According to ML-HSE06, Fe6NP3 in R32, rhombohedral has a predicted band gap of 0.00 eV.
At the ML-DD-RSH-CAM with spin-orbit coupling level, As6Ge3Mg4Te in R3, rhombohedral shows a predicted band gap of 1.70 eV.
According to ML-HSE06, Sr2As2O7 in Cmc21 has a predicted band gap of 4.28 eV.
At the ML-HSE06 level, Mg4P4Sn in P-43m, cubic shows a predicted band gap of 1.53 eV.
According to ML-HSE06, AgLi3S8Y4 in R-3m, rhombohedral has a predicted band gap of 2.58 eV.
According to ML-HSE06, ZnI2 in P3m1 has a predicted band gap of 3.37 eV.
According to ML-HSE06, Cl6MgTl4 in Im-3m, cubic has a predicted band gap of 3.69 eV.
According to ML-HSE06, LiMnNaO4Zr in I-4m2, tetragonal has a predicted band gap of 3.18 eV.
At the ML-HSE06 level, LiHfTe2 in P-42m shows a predicted band gap of 0.00 eV.
At the ML-HSE06 level, Ge2In3NaO9 in P63/mmc, hexagonal shows a predicted band gap of 3.61 eV.
According to ML-HSE06, Al2MgRu5Si3Te5 in P21, monoclinic has a predicted band gap of 1.10 eV.
According to ML-DD-r2SCANH with spin-orbit coupling, CsNaThO3 in P21/m has a predicted band gap of 5.90 eV.
At the ML-HSE06 level, BeFNSr in P4/nmm, tetragonal shows a predicted band gap of 3.29 eV.
According to ML-HSE06, Cs3F5Pd in P4/mbm, tetragonal has a predicted band gap of 4.63 eV.
According to ML-HSE06, BeCrCs2Se4 in Fddd, orthorhombic has a predicted band gap of 1.59 eV.
At the ML-HSE06 level, Al2As3Ga in Cc, monoclinic shows a predicted band gap of 2.08 eV.
At the ML-HSE06 level, BBaBiS4 in P-1, triclinic shows a predicted band gap of 2.79 eV.
According to ML-DD-RSH-CAM with spin-orbit coupling, Ga2Te6W in Cmcm, orthorhombic has a predicted band gap of 0.60 eV.
According to ML-HSE06, Si7PbSe12S4 in Cm has a predicted band gap of 2.17 eV.
According to ML-HSE06, Cl12K5V3 in P-62m, hexagonal has a predicted band gap of 0.00 eV.
According to ML-HSE06, C10H8AuCl2As3O3 in C2/c has a predicted band gap of 3.39 eV.
According to ML-HSE06, Ni10NbSe7 in P3m1 has a predicted band gap of 0.00 eV.
According to ML-HSE06, O10P6Rb2S2Si in Pmc21, orthorhombic has a predicted band gap of 4.18 eV.
At the ML-HSE06 level, Ga4Bi8S3O24 in P2/m shows a predicted band gap of 3.41 eV.
At the ML-HSE06 level, KBi(C2O4)(SO4)·H2O in P21/c, monoclinic shows a predicted band gap of 4.92 eV.
According to ML-HSE06, B2O3 in P-62c has a predicted band gap of 8.13 eV.
At the ML-HSE06 level, Cu2GdLa3O8 in P4mm, tetragonal shows a predicted band gap of 2.09 eV.
At the ML-GW (G₀W₀@HSE06) level, GaHgInS2Se2 in C2, monoclinic shows a predicted band gap of 2.33 eV.
According to ML-HSE06, CoPPd in P4/nmm, tetragonal has a predicted band gap of 0.00 eV.
According to ML-HSE06, Al7Ba6O16 in I-43d, cubic has a predicted band gap of 0.00 eV.
According to ML-HSE06, GdRbTe6Th in Amm2, orthorhombic has a predicted band gap of 0.00 eV.
At the ML-HSE06 level, NZr3 in Cmcm, orthorhombic shows a predicted band gap of 0.00 eV.